# Values estimated by a neural network

[ML-r2SCAN+rVV10 with HSE06 band edges] rhombohedral Al₂O₃ (11-23)/orthorhombic Bi₂SiO₅ (100) heterojunction: hole barrier from Al₂O₃ into Bi₂SiO₅ = -0.39 eV
[ML-DFT (r2SCAN)] a-SiO₂/(Ba,Ge)Ox/a-HfO₂ (Ba:Ge = 50:50 in the interlayer) (remark: a learned potential made the glass; this method failed a lab check; the HfO2 is largely crystalline): threshold-voltage change (ΔVTH) = -0.804 V
[ML-DFT (r2SCAN)] LiY₅Zn₂AgSb₂ (Cmmm, orthorhombic): shear modulus G = 33.8 GPa
[ML-r2SCAN+rVV10] Ra₂OC₂ (0001) (P-3m1, trigonal), from the bulk band edges: ionisation energy = 3.66 eV
[ML-r2SCAN+rVV10] cubic SrMg (110)/cubic InP (110) junction (remark: this method failed a lab check): work per unit area to separate the interface into two free surfaces = 1.70 J m-2
[ML-DD-RSH-CAM] Sc₂Zr₃O₉ (C2/m, monoclinic), Hᵢ center (remark: further charges may be stable): (+/0) thermodynamic transition level above the valence band edge = 4.83 eV
[ML-r2SCAN+rVV10] AgMg2InSe4 (Cm): isotopically pure average lattice thermal conductivity at 300 K (r2SCAN, BTE) = 1.19 W/m-K
[ML-DFT (r2SCAN)] ClF₅ (110) (Cmc2₁, orthorhombic): specific surface energy = 0.03 J m-2